Values estimated by a neural network for real and hypothetical materials (not first-principles results).

When GeFeIr<sub>2</sub>O<sub>6</sub> [C2/c] is calculated with ML-hybrid DFT (HSE06), the birefringence Δn is 0.304. We ran ML-hybrid DFT (HSE06) on CsI3O8 [P-4] and found that its birefringence Δn is 0.079. When CaSr<sub>4</sub>F<sub>10</sub> [I4/m] is calculated with ML-hybrid DFT (HSE06), the birefringence Δn is 0.000. When RbAs [P2<sub>1</sub>2<sub>1</sub>2<sub>1</sub>] is calculated with ML-hybrid DFT (HSE06), the birefringence Δn is 0.622. We ran ML-r2SCAN and PBEsol+U on GaCdAsS [Pmm2] and found that its birefringence Δn is 0.093. When SnAg<sub>2</sub>BaTe<sub>3</sub>O [P1] is calculated with ML-hybrid DFT (HSE06), the birefringence Δn is 0.361. When Cd<sub>2</sub>TeS [P4<sub>2</sub>/n] is calculated with ML-r2SCANh, of the electrons alone, at long wavelengths, the birefringence Δn is 0.020. When RbLi2TaO4 [Pmn21] is calculated with ML-hybrid DFT (HSE06), the birefringence Δn is 0.024. When InMg<sub>2</sub>NaTe<sub>4</sub> [Pm] is calculated with ML-hybrid DFT (HSE06), the birefringence Δn is 0.152. When LiCr3O8 [P63/m] is calculated with ML-r2SCAN+U and HSE06, the birefringence Δn is 0.101. We ran ML-hybrid DFT (HSE06) on Na<sub>2</sub>ClBe<sub>2</sub>F<sub>7</sub> [P-42<sub>1</sub>m] and found that its birefringence Δn is 0.039. We ran ML-r2SCANh, of the electrons alone, at long wavelengths on Ba2SiSb2As2 [C2/c] and found that its birefringence Δn is 0.380. We ran ML-r2SCAN and r2SCAN+rVV10 on SrTeS3 [Pna21] and found that its birefringence Δn is 0.076. When Nb<sub>2</sub>Li<sub>16</sub>ON<sub>8</sub> [R-3] is calculated with ML-DFT (r2SCAN), the birefringence Δn is 0.021. When Cu<sub>2</sub>BiLiF<sub>8</sub> [Pmma] is calculated with ML-hybrid DFT (HSE06), the birefringence Δn is 0.063. When Si<sub>8</sub>HCsN<sub>4</sub>O<sub>2</sub> [P-1] is calculated with ML-hybrid DFT (HSE06), the birefringence Δn is 0.317. When YCsGeSe<sub>4</sub> [P2<sub>1</sub>2<sub>1</sub>2<sub>1</sub>] is calculated with ML-r2SCAN and r2SCAN+rVV10, the birefringence Δn is 0.316. We ran ML-DFT (r2SCAN) on Mn<sub>3</sub>GeF<sub>8</sub> [I4/m] and found that its birefringence Δn is 0.014. We ran ML-PBE0, of the electrons alone, at long wavelengths on Sc2In3Ga3O12 [P-1] and found that its birefringence Δn is 0.035. When AgGa<sub>2</sub>LiK<sub>4</sub>H<sub>12</sub> [C2/c] is calculated with ML-DFT (r2SCAN), the birefringence Δn is 0.021. We ran ML-r2SCAN, of the electrons alone, at long wavelengths on InBiSr<sub>2</sub>S<sub>5</sub> [Cmc2<sub>1</sub>] and found that its birefringence Δn is 0.226. We ran ML-hybrid DFT (HSE06) on W<sub>3</sub>Bi<sub>2</sub>Ag<sub>2</sub>Sr<sub>2</sub>S<sub>13</sub> [P2<sub>1</sub>/m] and found that its birefringence Δn is 0.248. We ran ML-hybrid DFT (HSE06) on CaGeO<sub>4</sub> [Pmmn] and found that its birefringence Δn is 0.117. When praseodymium orthoarsenate [P2<sub>1</sub>/c] is calculated with ML-DFT (r2SCAN), the birefringence Δn is 0.059.